CsNaLiAlO₃ [Ama2] by ML-PBE0 => estimated bandgap 5.93 eV
Ni₃AuAl₆ [R3̄m] by ML-DFT (r2SCAN) => shear modulus G 82 GPa
Sr₅Sb₂O₂ [Ima2], Cl substitutional on O (Cl_O) by an ML model of the study of a defect (r2SCAN+rVV10, against HSE06's band edges, with one trapped carrier's self-interaction removed) (remark: further charges may be stable) => energy of formation of the defect with the Fermi energy at the gap centre, in the growth limit that favours it 0.55 eV
V4Pt2C3 [P-3m1] by ML-DFT (r2SCAN) => estimated bandgap 0.00 eV
amorphous Si40Ge17Te43 by ML-r2SCAN+rVV10 (remark: a learned potential made the glass) => Young's modulus E 35.6 GPa
SrMn(TiO₃)₂ [P6₃/m] by ML-HSE06, on the structure from r2SCAN+U => ε_∞ 4.01
Cu(100) [Fm3̄m]/Te₂SO₇(010) [Pmn2₁] Schottky contact by ML-r2SCAN+rVV10 with HSE06 band edges (remark: this method failed a lab check) => n-type SBH 0.52 eV
Zr₂ScMoC₄ (101̄0) surface [P6₃/mmc] by an ML model of the study of adsorption in HSE06 (starting from r2SCAN's structures) => hydrogen adsorption energy calculated with the HSE06 hybrid functional -1.03 eV
LiBr(110) [Fm3̄m]/CoSb₃(110) [Im3̄] by ML-r2SCAN+rVV10 with HSE06 band edges => valence band discontinuity ΔE_v (positive if higher in LiBr) -3.25 eV
Bi₂Al₄O₉(100) [Pbam]/Sr₃W₂O₉(011̄2) [R3̄c] by ML-r2SCAN+rVV10 with HSE06 band edges => valence band discontinuity ΔE_v (positive if higher in Bi₂Al₄O₉) 1.48 eV
ZnAl₂GeAsP₃ [Cmc2₁] by ML-DD-RSH-CAM with spin-orbit coupling => estimated bandgap 1.89 eV
BaRhTi₃ [I4mm] by ML-DFT (r2SCAN) => free-carrier plasma frequency 2.62 eV
Cu₂HfAl (110) surface [Fm3̄m] by ML-DFT (r2SCAN) => specific surface energy 1.91 J/m2
MgV₂Ru₃ (001) surface [P4/mmm] by ML-DFT (r2SCAN) => work function φ 3.27 eV
CuGa₂Se₄ [P4̄2m] by ML-DFT (r2SCAN) => incompressibility 46.3 GPa
LiInW₂O₈ [C2/c] by ML-hybrid DFT (HSE06) => ε_∞ 4.16
YW₆Pb₂Al₄ [P6/mmm] by ML-DFT (r2SCAN) => shear modulus G 68 GPa
HoMgB24N4 [Imm2], temperature: 300 by ML-DFT (r2SCAN) => isotropic average of the lattice thermal conductivity tensor at room temperature without isotopic disorder (phonon Boltzmann equation, r2SCAN meta-GGA) 23.5 W/(m K)
Cu(111)/ZrO₂(111) (baddeleyite type) by ML-r2SCAN+rVV10 with HSE06 band edges => n-type SBH 1.37 eV
Co₃Pt [Cmmm], neutral vacancy on the Pt sublattice (V_Pt), μ_Pt at the Pt-rich limit by ML-DFT (r2SCAN) => formation enthalpy 2.31 eV
LaAlO₃(110) [Pm3̄m]/SrZnF₄(001) [I4₁/a] by ML-r2SCAN+rVV10 with HSE06 band edges => valence band discontinuity ΔE_v (positive if higher in LaAlO₃) 3.02 eV
Si₁₁P₁₆Os₆Au₈ [P2/c], vacancy on the Si sublattice (V_Si) by ML-hybrid DFT (HSE06) (remark: further charges may be stable) => (+/0) donor level above the valence band 0.15 eV
YRh₅–Ge(111) interface by ML-DFT (r2SCAN) => energy per unit interface area -1.58 J/m2
NiFeRh₄S₈ [F4̄3m] by ML-DFT (r2SCAN) => free-carrier plasma frequency 1.32 eV